Estimated by a model fitted to DFT

- F-43m InSb(110) on Pm-3m Ca3PN(110): ML-estimated r2SCAN+rVV10 work of separation 1.13 J m⁻²
- Fm-3m YH2(111) on Imma BaAg2(011): ML-estimated r2SCAN+rVV10 work of separation 0.86 J m⁻²